# Properties predicted by machine learning for materials that may not exist

Calculations on the yttrium titanium silver antimonide Y12Ti3AgSb16 (space group Pmmn) with ML-r²SCAN+rVV10 yield an ε_2^inter(5 eV) of 9.2.
Calculations on SrAg6Zn2 (space group P4/mmm) with ML-DFT (r2SCAN) yield an ε_2^inter(5 eV) of 3.75.
With ML-r²SCAN+U, we obtain for the silver manganese oxide AgMn4O8 (space group P63cm) an ε_2^inter(5 eV) of 5.84.
Calculations on La3Ni2Ag2 intermetallic (space group Immm) with ML-DFT (r2SCAN) yield an ε_2^inter(5 eV) of 5.02.
With ML-DFT (r2SCAN), we obtain for HfNbMoCo (space group Imm2) an ε_2^inter(5 eV) of 13.3.
Calculations on ErGa4AsRu3 (space group P63/mmc) with ML-DFT (r2SCAN) yield an ε_2^inter(5 eV) of 11.6.
Calculations on MgMn2Ir3 intermetallic (space group P4/mmm) with ML-DFT (r2SCAN) yield an ε_2^inter(5 eV) of 8.40.
Calculations on NiAu4Zn5 intermetallic (space group P4/mmm) with ML-DFT (r2SCAN) yield an ε_2^inter(5 eV) of 4.64.
Calculations on SrBaMgAl (space group F-43m) with ML-DFT (r2SCAN) yield an ε_2^inter(5 eV) of 2.45.
Calculations on In3Ga8Cu4Au2 intermetallic (space group P-3) with ML-DFT (r2SCAN) yield an ε_2^inter(5 eV) of 3.59.
Calculations on Nb2Ru3Ga intermetallic (space group Cmmm) with ML-DFT (r2SCAN) yield an ε_2^inter(5 eV) of 14.8.
With ML-DFT (r2SCAN), we obtain for Sc2Os2Ga intermetallic (space group Cmce) an ε_2^inter(5 eV) of 9.8.
Calculations on the calcium protactinium chloride Ca2PaCl5 (space group I4/mmm) with ML-r²SCAN+rVV10 yield an ε_2^inter(5 eV) of 0.99.
Calculations on YAu2Al (space group Pm) with ML-DFT (r2SCAN) yield an ε_2^inter(5 eV) of 6.91.
With ML-DFT (r2SCAN), we obtain for Nb2Co3Si2Rh3 (space group Pm) an ε_2^inter(5 eV) of 10.7.
With ML-DFT (r2SCAN), we obtain for the gold indium arsenide Au4In3As3 (space group Cm) an ε_2^inter(5 eV) of 6.00.
Calculations on Au3Ag intermetallic (space group Pm-3m) with ML-DFT (r2SCAN) yield an ε_2^inter(5 eV) of 4.25.
With ML-r²SCAN+rVV10, we obtain for Sr2Sn2Sb2As (space group C2/m) an ε_2^inter(5 eV) of 7.36.
With ML-DFT (r2SCAN), we obtain for Y12Ni5Sn intermetallic (space group Immm) an ε_2^inter(5 eV) of 5.56.
Calculations on SrIrPSb2 (space group P4/nmm) with ML-DFT (r2SCAN) yield an ε_2^inter(5 eV) of 8.7.
With ML-DFT (r2SCAN), we obtain for LaScTa3CoNi4 (space group I-4) an ε_2^inter(5 eV) of 9.8.
With ML-DFT (r2SCAN), we obtain for Sc5HfN6 (space group Immm) an ε_2^inter(5 eV) of 5.60.
Calculations on Hf2ZrGe (space group P4/mmm) with ML-DFT (r2SCAN) yield an ε_2^inter(5 eV) of 9.9.
Calculations on Sr4AgZn (space group P4/mmm) with ML-DFT (r2SCAN) yield an ε_2^inter(5 eV) of 2.73.